Y2TeS2 in Immm, at 300 K | ML-r2SCAN+rVV10 | four phonon percent of heat carrying phonons scattering: 21.8
MnO2 in Pc, at 300 K | ML-r2SCAN+rVV10 | four phonon percent of heat carrying phonons scattering: 2.23